Estimated by a model fitted to DFT

* monoclinic CuAl(001)/cubic ZrRh3(100) junction: ML-r2SCAN+rVV10 ideal work of separation 5.49 J m⁻²
* tetragonal SrGa4(112)/fcc Pd(100) junction: ML-r2SCAN+rVV10 ideal work of separation 3.53 J m⁻²
* β′-TaRu(101)/monoclinic SrNb2O6(010) junction: ML-r2SCAN+rVV10 (remark: this method failed a lab check: work of separation) ideal work of separation 2.02 J m⁻²
* orthorhombic Cu3Ge(100)/rock-salt TbTe(100) junction: ML-r2SCAN+rVV10 ideal work of separation 1.28 J m⁻²
* Fm-3m Au(110) on Pm-3m BaNbO3(110): ML-r2SCAN+rVV10 ideal work of separation 1.62 J m⁻²
* hexagonal NbSi2(10-10)/tetragonal Sr4P2O(001) junction: ML-r2SCAN+rVV10 (remark: this method failed a lab check: work of separation) ideal work of separation 1.76 J m⁻²
* Pmmn Cu3Ge(001) on P63/mmc Pm(0001): ML-r2SCAN+rVV10 ideal work of separation 2.78 J m⁻²
* cubic ScB12(110)/hexagonal Ti5Si3(10-10) junction: ML-r2SCAN+rVV10 ideal work of separation 5.35 J m⁻²
* cubic LaSb(100)/cubic YNiBi(110) junction: ML-r2SCAN+rVV10 (remark: this method failed a lab check: work of separation) ideal work of separation 1.23 J m⁻²
* orthorhombic NbB(010)/hexagonal Cr2AlC(0001) junction: ML-r2SCAN+rVV10 ideal work of separation 4.94 J m⁻²
* tetragonal Nb21S8(110)/rhombohedral B13C2(01-12) junction: ML-r2SCAN+rVV10 ideal work of separation 4.92 J m⁻²
* orthorhombic Co2Si(100)/monoclinic TiS3(101) junction: ML-r2SCAN+rVV10 (remark: this method failed a lab check: work of separation) ideal work of separation 2.84 J m⁻²
* bcc Ta(110)/orthorhombic PtF4(010) junction: ML-r2SCAN+rVV10 (remark: this method failed a lab check: work of separation) ideal work of separation 6.17 J m⁻²
* Fm-3m Ir(100) on I4/mcm Zr2Ni(211): ML-r2SCAN+rVV10 ideal work of separation 6.12 J m⁻²
* cubic HfRu(100)/cubic AlAs(110) junction: ML-r2SCAN+rVV10 (remark: this method failed a lab check: work of separation) ideal work of separation 3.15 J m⁻²
* Pnnm CaBr2(110) on F-43m YNiBi(110): ML-r2SCAN+rVV10 ideal work of separation 0.65 J m⁻²
* monoclinic Pt3Si(110)/trigonal Ta2C(0001) junction: ML-r2SCAN+rVV10 ideal work of separation 5.55 J m⁻²
* orthorhombic ZrGe2(021)/tetragonal ZnF2(100) junction: ML-r2SCAN+rVV10 (remark: this method failed a lab check: work of separation) ideal work of separation 0.64 J m⁻²
* L10 MnPt(001)/hexagonal CdS(10-10) junction: ML-r2SCAN+rVV10 (remark: this method failed a lab check: work of separation) ideal work of separation 1.26 J m⁻²
* cubic TaC(100)/rhombohedral BaGeF6(10-10) junction: ML-r2SCAN+rVV10 (remark: this method failed a lab check: work of separation) ideal work of separation 0.74 J m⁻²
* P63/mmc Co(10-10) on P63/mmc Ru2B3(10-11): ML-r2SCAN+rVV10 ideal work of separation 4.34 J m⁻²
* tetragonal TaP(001)/C15 ScNi2(100) junction: ML-r2SCAN+rVV10 ideal work of separation 4.87 J m⁻²
* FeB-type ZrGe(010)/fcc Ni(111) junction: ML-r2SCAN+rVV10 ideal work of separation 3.7 J m⁻²
* hexagonal CdS(10-10)/cubic RuS2(100) junction: ML-r2SCAN+rVV10 ideal work of separation 0.76 J m⁻²
* orthorhombic NbB(111)/bcc W(100) junction: ML-r2SCAN+rVV10 ideal work of separation 5.82 J m⁻²
* interface between RuAl(110) and scheelite-type BaWO4(101): ML-r2SCAN+rVV10 (remark: this method failed a lab check: a work of adhesion's change between two substrates) ideal work of separation 0.54 J m⁻²
* P63/mmc PtSn(10-11) on C2 Ni5Ge3(110): ML-r2SCAN+rVV10 ideal work of separation 2.59 J m⁻²
* Pm-3m VIr3(100) on Pnma CoB(110): ML-r2SCAN+rVV10 ideal work of separation 5.96 J m⁻²
* interface between Co(0001) and BN(110) (zinc blende type): ML-r2SCAN+rVV10 (remark: this method failed its lab check) ideal work of separation 2.11 J m⁻²
* interface between Fe(110) and niobium monoxide-type NbO(110): ML-r2SCAN+rVV10 (remark: this method has passed no lab check, and failed one on pairs that react) ideal work of separation 3.51 J m⁻²
* rhombohedral Ni3C(11-23)/tetragonal Nb5Te4(100) junction: ML-r2SCAN+rVV10 ideal work of separation 1.7 J m⁻²
* rutile IrO2(110)/CsCl-type NdHg(111) junction: ML-r2SCAN+rVV10 ideal work of separation 4.3 J m⁻²